Estimates, from a fitted model

For each compound: ML-estimated band gap [eV]; ML-estimated characteristic Debye temperature [kelvins]; ML-estimated incompressibility [GPa]
Li7Ti3Ag9Se14: 1.28 195 38.1
CsZr0.88W1.12O6: 3.68 320 76
Eu8Mg3BeO16: 3.42 419 146
In0.91Ga0.09N: 1.10 399 134
CaW2Se2O11: 3.73 311 51
Zn2SnSe4: 1.77 227 37.9
SrCaZnN2 (space group P-3m1): 1.92 395 80
Ce3CuSnS7 (space group P63): 1.96 268 62
Si0.92Ge0.08O2: 7.89 558 44.7
BTlSe2: 1.80 156 28.6
Rb2S11SrV2: 1.61 215 19.5
Mn3Cl7: 4.68 221 22.1
Cs1.95Rb0.05S: 3.27 124 15.4
Cu3Cd6In3SSe12: 1.12 201 53
Tl0.99Na0.01BiTe3: 0.32 132 31.8
AgAl0.99In0.01Te2: 2.20 185 44.3